Neural-network predictions for possibly hypothetical materials

## Ba$_{7}$O$_{15}$Ti$_{3}$ (No. 1)
ML-r²SCAN shifted to the HSE06 gap results
birefringence Δn at 589 nm: 0.050

## BeGeH$_{12}$C$_{4}$Cl$_{2}$ (No. 2)
ML-r²SCAN+rVV10 shifted to the HSE06 gap results
birefringence Δn at 589 nm: 0.071

## O$_{4}$Rh$_{2}$Sr (No. 59)
ML-r²SCAN shifted to the HSE06 gap results
birefringence Δn at 589 nm: 0.251

## K$_{2}$O$_{7}$Se$_{2}$ (No. 2)
ML-r²SCAN shifted to the HSE06 gap results
birefringence Δn at 589 nm: 0.036

## Bi$_{6}$Br$_{14}$SeTe (No. 47)
ML-r²SCAN shifted to the HSE06 gap + spin-orbit coupling results
birefringence Δn at 589 nm: 0.34

## BaBeLi$_{12}$O$_{8}$ (No. 44)
ML-r²SCAN shifted to the HSE06 gap + spin-orbit coupling results
birefringence Δn at 589 nm: 0.0212

## AcCsO$_{7}$Pa$_{2}$ (No. 123)
ML-r²SCAN shifted to the HSE06 gap results
birefringence Δn at 589 nm: 0.039

## AuO$_{6}$Sc$_{3}$ (No. 2)
ML-r²SCAN shifted to the HSE06 gap results
birefringence Δn at 589 nm: 0.30

## CsTlB2H8 (R-3)
ML-r²SCAN+rVV10 shifted to the HSE06 gap results
birefringence Δn at 589 nm: 0.0077

## Rb2SrOs2O7 (I4/mmm)
ML-r²SCAN shifted to the HSE06 gap results
birefringence Δn at 589 nm: 0.63

## CrNiO$_{4}$Sc (No. 74)
ML-r²SCAN+U shifted to the HSE06 gap results
birefringence Δn at 589 nm: 0.050

## Cs$_{3}$Ge$_{2}$HgI$_{9}$ (No. 62)
ML-r²SCAN+U+rVV10 shifted to the HSE06 gap results
birefringence Δn at 589 nm: 0.251

## H$_{3}$N$_{3}$O$_{2}$P$_{6}$ (No. 19)
ML-r²SCAN+rVV10 shifted to the HSE06 gap results
birefringence Δn at 589 nm: 0.095

## CdH$_{22}$N$_{4}$O$_{8}$S$_{16}$ (No. 2)
ML-r²SCAN+rVV10 shifted to the HSE06 gap results
birefringence Δn at 589 nm: 0.25

## BrCs$_{2}$I$_{3}$W (No. 38)
ML-r²SCAN+rVV10 shifted to the HSE06 gap results
birefringence Δn at 589 nm: 0.121

## AlGaP3 (Pnma)
ML-r²SCAN shifted to the HSE06 gap results
birefringence Δn at 589 nm: 0.30

## CeNa$_{3}$S$_{6}$Y$_{2}$ (No. 176)
ML-r²SCAN+rVV10 shifted to the HSE06 gap results
birefringence Δn at 589 nm: 0.107

## GdIn$_{4}$LaO$_{14}$Sb$_{2}$ (No. 14)
ML-r²SCAN shifted to the HSE06 gap results
birefringence Δn at 589 nm: 0.027

## FeInLaO$_{5}$ (No. 14)
ML-r²SCAN+U shifted to the HSE06 gap results
birefringence Δn at 589 nm: 0.47

## K3CdNp2O9 (P-4m2)
ML-r²SCAN shifted to the HSE06 gap results
birefringence Δn at 589 nm: 0.0115

## Y6MnGe2S14 (P3)
ML-r²SCAN shifted to the HSE06 gap results
birefringence Δn at 589 nm: 0.0239

## Br$_{6}$CoNaY (No. 5)
ML-r²SCAN+U+rVV10 shifted to the HSE06 gap results
birefringence Δn at 589 nm: 0.036

## F$_{3}$K$_{3}$MoO$_{3}$ (No. 146)
ML-r²SCAN shifted to the HSE06 gap results
birefringence Δn at 589 nm: 0.153

## BrRuS (No. 84)
ML-r²SCAN shifted to the HSE06 gap results
birefringence Δn at 589 nm: 0.90